Surrogate-model predictions

Task: estimate the ML-estimated r²SCAN+rVV10 result for SiO2(110) (I-42d) deposited on orthorhombic SiS2(110).
Answer: work of separation per unit area 0.36 J m-2

Task: estimate the ML-estimated r²SCAN+rVV10 result for hexagonal La(0001) deposited on hexagonal Ru7B3(0001).
Answer: work of separation per unit area 4.3 J m-2

Q: What does ML-estimated r²SCAN+rVV10 give for Au(111) on top of WSi2(110) (molybdenum disilicide structure) (remark: this method has passed no lab check, and failed one on pairs that react)?
A: The interface separation energy is 2.6 J m-2.

Task: estimate the ML-estimated r²SCAN+rVV10 result for C2/c ZrMo2O8(20-1) on P-3m1 SrMg2As2(0001).
Answer: work of separation per unit area 1.02 J m-2

Q: What does ML-estimated r²SCAN+rVV10 give for fcc Pb(100) deposited on orthorhombic CoB(210)?
A: The work of separation per unit area is 1.81 J m-2.

Task: estimate the ML-estimated r²SCAN+rVV10 result for cubic TbHg(110) deposited on cubic TiCoSb(110) (remark: this method failed a lab check: work of separation).
Answer: work of separation per unit area 2.44 J m-2

Task: estimate the ML-estimated r²SCAN+rVV10 result for tetragonal MnIr(101) deposited on tetragonal NbPd3(001).
Answer: work of separation per unit area 4.52 J m-2

Q: What does ML-estimated r²SCAN+rVV10 give for W(110) on top of K-terminated KMgF3(001) (cubic perovskite structure) (remark: this method failed a lab check: a work of adhesion's change between two substrates)?
A: The interface separation energy is 0.31 J m-2.

Q: What does ML-estimated r²SCAN+rVV10 give for cubic NaBr(110) deposited on cubic KTaO3(100)?
A: The work of separation per unit area is 0.38 J m-2.

Task: estimate the ML-estimated r²SCAN+rVV10 result for P63/mmc K3Bi(10-10) on R3m MoS2(0001).
Answer: work of separation per unit area 0.34 J m-2

Q: What does ML-estimated r²SCAN+rVV10 give for tetragonal Ta5Si3(110) deposited on D0a TaNi3(100)?
A: The work of separation per unit area is 4.54 J m-2.

Q: What does ML-estimated r²SCAN+rVV10 give for rhombohedral NaScO2(10-14) deposited on orthorhombic PbBr2(101)?
A: The work of separation per unit area is 0.46 J m-2.